Estimates for ideal, clean interfaces

formula & method & remark & W_sep [J m-2] \\
\hline
Mg(0001)/La2O3(0001) stack & ML-estimated r²SCAN+rVV10 & this method failed a lab check: a work of adhesion's change between two substrates & 0.63 \\
CoAl(110)/WSi2(001) stack & ML-estimated r²SCAN+rVV10 & this method has passed no lab check, and failed one on pairs that react & 3.8 \\